Read every value below as a machine-learned estimate of what the stated method would give, not as a calculation or measurement. Some random noise has been added.

[estimated r2SCAN meta-GGA] The relaxed work of adhesion for the Pd(111)/polar orthorhombic hafnia-type HfO2(210) junction incorporating 4.4e14 atoms/cm² of B (remark: not checked against measurements) is 1.3 J/m².
As for Te on the Ge sublattice at the interface that Ge(001) forms with HfO2 (remark: an idealized interface; a learned potential made the glass), the minimum segregation energy (interface minus semiconductor interior, at the most favourable site) with estimated r2SCAN meta-GGA comes out at -0.4 eV.
This section concerns a N dopant on an O site next to F at an interstitial site in anatase TiO2, whose binding energy for neutral defects (energy cost of separating the pair) in estimated HSE06 hybrid DFT is 0.35 eV.
Estimated r2SCAN meta-GGA predicts the segregation energy (negative when the best interface site is more stable than a site inside the semiconductor) for a single C atom replacing Si at the boundary between SiGe(001) and a film of LaGe (remark: an idealized interface) to be -0.14 eV.
In this work, the binding energy (positive if they attract) (between neutral defects) for Cu on Al's site next to interstitial Ni in α-Al2O3 (R-3c) at the estimated HSE06 hybrid DFT level is about 5.80 eV.
Going by estimated r2SCAN+rVV10, the work of adhesion (energy per area to part the interface into relaxed surfaces, leaving the impurity where the energy is lower) for Nb-terminated NbB2(0001) covered first with 0.44 ML of O and then with Al(111) (remark: this method has passed no lab check, and failed one on pairs that react) should be about 1.89 J/m².
If estimated HSE06 hybrid DFT is used for a vacancy of F next to As on F's site in CaF2 (Fm-3m), the resulting pair binding energy (energy released on pairing) for neutral defects is 3.0 eV.
When the Be_Si substitutional defect where Hf5Si3 meets Si(111) (remark: an idealized interface) is treated with estimated r2SCAN meta-GGA, the segregation energy (negative when the best interface site is more stable than a site inside the semiconductor) is about -1.07 eV.
With exchange and correlation described by estimated HSE06 hybrid DFT, the E_bind (neutral pair from neutral constituents, positive if bound) for the Mo_C–Cl_C complex in cubic diamond (carbon) is 5.63 eV.
The estimated r2SCAN meta-GGA prediction for the energy of segregation (dopant at the optimal interface site minus dopant in the semiconductor) of a single Te atom replacing Si placed at the TiCu2Al-on-Si(111) interface (remark: an idealized interface) is about -1.9 eV.
System: the P(O)–Cl(O) pair in zircon-type ZrSiO4; functional: estimated HSE06 hybrid DFT; binding energy (positive if they attract) (between neutral defects): 3.59 eV.
